These calculated values have been blurred a little, so none is exact.

The predicted conduction band step from the bottom layer to the top layer for PtSeTe on PtSeS, using approximate r²SCAN+rVV10 with HSE06 band edges, is 0.42 eV.
In the case of a pair made of an As atom occupying a N lattice site and a Sn atom occupying a Ga lattice site in α-gallium mononitride, the E_bind (energy released on pairing) for neutral defects from approximate HSE06 is -0.13 eV.
Checked the approximate r2SCAN migration barrier E_m in the [0 0 1] direction for Sn migration by the vacancy mechanism in GeO2 (P42/mnm, rutile, on Ge's site, paired with a vacancy of Ge, charge -4) and got 3.10 eV.
The approximate r2SCAN data give the maximum saddle-point energy of jumps in which the solute moves for Mg migration by the vacancy mechanism in BN (F-43m, zinc-blende, on B's site, paired with a vacancy of B, charge -4) (remark: The guest and the vacancy have formal charges of one sign, so they may repel, and be kept together only by the definition) as 0.9 eV.
When a pair made of an O atom occupying a C lattice site and a P atom occupying a C lattice site in 4H-carborundum is treated with approximate HSE06, the metastable (2+/+) defect level below the bottom of the conduction band is 1.8 eV.
Approximate PBE0 (+/-) defect level above the top of the valence band for a pair made of a C atom occupying an Al lattice site and a vacant O site in α-aluminum(III) oxide (R-3c) (remark: C_Al–v_O(-1) can rearrange into a lower defect; C_Al–v_O can rearrange into a lower defect): about 5.43 eV.
Evaluating the E_bind (energy released on pairing) for (F(O)–Sn(Hf))• from F(O)• + Sn(Hf)× for a pair made of a F atom occupying an O lattice site and a Sn atom occupying a Hf lattice site in monoclinic hafnium(IV) oxide with approximate r2SCAN gives 0.44 eV.
For a Σ5(210) grain boundary in Cu with O in hole 1 and O for its roomy atom and its tight atom taken out, the per-defect segregation energy expected from approximate r2SCAN is about -1.00 eV.
We report the approximate r2SCAN conduction band step from Si to Si₀.₇₅Ge₀.₂₅ for the interface between the Si₀.₇₅Ge₀.₂₅ film and the Si(110) substrate (remark: the alloy is an ordered stand-in) as 0.05 eV.
According to approximate r2SCAN, the E_bind (energy released on pairing) for (Cᵢ–Fᵢ)′′′ from Cᵢ′′ + Fᵢ′ for a pair made of a C self-interstitial and F in an interstitial position in 4H-carborundum equals 0.20 eV.
Within the approximate r2SCAN approximation, the site energy w.r.t. the main interface site (substituting for Ga, 4th GaAs atomic layer) for indium substituted for aluminum or gallium at the interface between AlAs and the GaAs(001) substrate (2D concentration of 1.56×10¹⁴ atoms per cm²) takes the value 0.07 eV.
Question: For a pair made of a N atom occupying an O lattice site and Li in an interstitial position in β-gallium sesquioxide, what is the E_bind (energy released on pairing) for (N(O)–Liᵢ)• from N(O)× + Liᵢ• in approximate HSE06? Answer: about 0.42 eV.
